Values estimated by a neural network for possibly hypothetical materials:

Q: What does ML-DFT (r2SCAN) give for La3Sb on amorphous SiO2 (remark: a learned potential made the glass; this method failed a lab check)?
A: The eWF is 3.12 eV.

Q: What does ML-DFT (r2SCAN) give for crystalline Ti3Al in contact with a-SiO2 (remark: a learned potential made the glass; this method failed a lab check)?
A: The eWF is 3.81 eV.